Surrogate-model predictions for possibly hypothetical materials:

Formula  Method  Remark  Result
Ag(001) in contact with NaCl(110) (rock salt structure)  ML-r²SCAN+rVV10 with HSE06 band edges  -  n-SBH 2.6 eV
amorphous Hf79Y12Ti9 oxide  ML-r²SCAN+rVV10  a learned potential made the glass  Young's modulus (Y) 144 GPa